Machine-learning estimates, not calculations

rutile TiO2, As-for-Ti substitution adjacent to a B-for-Ti substitution | ML-predicted HSE | E_bind ((As_{Ti}-B_{Ti}) (q = -2) formed from As_{Ti} (q = -1) + B_{Ti} (q = -1), positive if bound): 0.26 eV
h-BN (space group P6_3/mmc), Co at an interstitial site adjacent to H at an interstitial site | surrogate HSE | E_bind (neutral defects, positive if bound): 4.1 eV
zinc-blende GaAs (space group F-43m), Zr on Ga's site next to interstitial Ni | surrogate HSE | E_bind (neutral defects, positive if bound): 0.14 eV
2H-WSe2 (space group P6_3/mmc), Ga-for-W substitution adjacent to C at an interstitial site | ML-predicted HSE | E_bind (neutral defects, positive if bound): 3.3 eV
hexagonal La2O3, K at an interstitial site adjacent to a native O interstitial | ML-HSE | E_bind ((K_{i}-O_{i}) (q = +1) formed from K_{i} (q = +1) + O_{i} (q = 0), positive if bound): 0.13 eV
MgO (space group Fm-3m), Ti on Mg's site next to Y on Mg's site | surrogate HSE | E_bind (Fermi energy at mid-gap, positive if bound): -0.36 eV
corundum (Al2O3), Sc-for-Al substitution adjacent to a Sn-for-Al substitution | ML-HSE | E_bind ((Sc_{Al}-Sn_{Al}) (q = -2) formed from Sc_{Al} (q = -1) + Sn_{Al} (q = -1), positive if bound): 0.56 eV
wurtzite GaN (space group P63mc), interstitial Be next to interstitial F | surrogate HSE | E_bind ((Be_{i}-F_{i}) (q = +1) formed from Be_{i} (q = +2) + F_{i} (q = -1), positive if bound): 1.62 eV
ZnO, Na-for-Zn substitution adjacent to C at an interstitial site | ML-predicted HSE | E_bind (Fermi energy at the valence band edge, positive if bound): 1.5 eV
β-Ga2O3 (space group C2/m), Cd on Ga's site next to interstitial K | ML-estimated HSE | E_bind ((Cd_{Ga}-K_{i}) (q = 0) formed from Cd_{Ga} (q = -1) + K_{i} (q = +1), positive if bound): 0.63 eV
wurtzite AlN (space group P63mc), vacancy of N next to a vacancy of N | ML-estimated HSE | E_bind (Fermi energy at the valence band edge, positive if bound): -2.7 eV
HfO2 (space group Pca21), Li on Hf's site next to P on O's site | estimated HSE | E_bind ((Li_{Hf}-P_{O}) (q = -2) formed from Li_{Hf} (q = -3) + P_{O} (q = +1), positive if bound): 1.68 eV